Surrogate-model predictions for materials that may not exist (not simulated directly)

K4CeNp3Se8 (space group R-3m) by ML-r²SCAN+rVV10 → hole effective mass 2.6 m_e
NaBC6H3F5 (space group P21/m) by ML-r²SCAN+rVV10 → hole effective mass 3 m_e
AgPdF3 (space group Pm-3m) by ML-DFT (r2SCAN) → hole effective mass 1.8 m_e
SrTi4Nb3N3O11 (space group P1) by ML-r²SCAN+U → hole effective mass 6 m_e
CsLi2TiCl6 (space group P-1) by ML-r²SCAN+U+rVV10 → hole effective mass 13 m_e
Ba2AgAsTe (space group P63/mmc) by ML-r²SCAN+rVV10 → hole effective mass 0.32 m_e
Ba6NSb2Cl3 (space group C2/m) by ML-r²SCAN+rVV10 → hole effective mass 1.6 m_e
Hf3Zr2Mn5O15 (space group P-1) by ML-DFT (r2SCAN) → hole effective mass 11 m_e
CaV2O6 (calcium metavanadate) (space group P21/c) by ML-DFT (r2SCAN) → hole effective mass 4 m_e
RbNbO3 (rubidium niobate) (space group Cc) by ML-r²SCAN+rVV10 → hole effective mass 4 m_e
Na3MnO3Se (space group R3c) by ML-DFT (r2SCAN) → hole effective mass 10 m_e
K6Si10O23 (space group Amm2) by ML-DFT (r2SCAN) → hole effective mass 11 m_e